None of the values below was calculated or measured; each is a machine-learned estimate of what the named method would yield. Some random noise has been added.

Note on the Co_i defect sitting between the Lu3Si5 film and the Ge(110) surface (remark: an idealized interface): interface segregation energy (lowest-energy interface site minus semiconductor bulk site) with estimated r2SCAN is -2.0 eV.
The estimated r2SCAN number for the segregation energy (best interface site versus semiconductor bulk, negative values favour pile-up) of the V3Ge/SiGe(110) heterointerface hosting a single Hf interstitial (remark: an idealized interface) is -2.86 eV.
For a system consisting of an interface between Ta2Ni and Si(001) containing H at an interstitial site (remark: an idealized interface), the estimated r2SCAN interface segregation energy (lowest-energy interface site minus semiconductor bulk site) is -1.0 eV.
Here the dopant segregation energy for a single Bi atom replacing Si located at the SiGe(110)/W boundary (remark: an idealized interface) is given by estimated r2SCAN as -0.67 eV.
Our estimated r2SCAN estimate of the segregation energy (dopant energy at the best interface site minus that inside the semiconductor) for B on the Si sublattice at the interface between WC and Si(111) (remark: an idealized interface) is -0.43 eV.
Entry for a single vanadium interstitial at the interface of Ge(001) with an overlayer of Pb (remark: an idealized interface): estimated r2SCAN minimum segregation energy (interface minus semiconductor interior, at the most favourable site) = -1.2 eV.
The estimated r2SCAN prediction for the segregation energy (minimum dopant energy over interface sites minus its energy within the semiconductor) of an interstitial F atom at the junction of Zr5Ge3 and Si(111) (remark: an idealized interface) is -2.15 eV.
Entry for an interface between IrGe and SiGe(110) containing the O interstitial (remark: an idealized interface): estimated r2SCAN solute segregation energy (energy with the dopant at its preferred interface site less that with it in the semiconductor) = -0.9 eV.
According to estimated r2SCAN, the interface segregation energy (referenced to the dopant inside the semiconductor, negative if the best interface site attracts it) for the CoSi2/Si(110) interface with Sn substituting for Si (remark: an idealized interface) equals -0.23 eV.
For the segregation energy per atom (most stable interface position minus a position inside the semiconductor) for the B-on-Si substitution at the interface that SiGe(110) forms with Zr5Ge3 (remark: an idealized interface), the estimated r2SCAN value is -1.03 eV.
The best-site segregation energy obtained with estimated r2SCAN for the V3Ge/Si(001) interface with Ga substituting for Si (remark: an idealized interface) is -0.6 eV.
The estimated r2SCAN data give the segregation energy for one Hf atom in an interstitial position placed at the PdGe (MnP type)-on-Si(001) interface (remark: an idealized interface) as -2.48 eV.
The estimated r2SCAN number for the interface segregation energy (lowest-energy interface site minus semiconductor bulk site) of the ScPt3/Si(111) interface with Ge occupying one Si site (remark: an idealized interface) is 0.22 eV.
With estimated r2SCAN, the segregation energy per dopant atom for the Ni interstitial at the interface between amorphous Si0.6Ca0.4O1.16N0.29 and SiGe(001) (remark: an idealized interface; a learned potential made the glass) is about -0.2 eV.
Estimated r2SCAN interface segregation energy for Mo at an interstitial site at the boundary between Si(110) and a film of HfN (remark: an idealized interface): -1.0 eV.
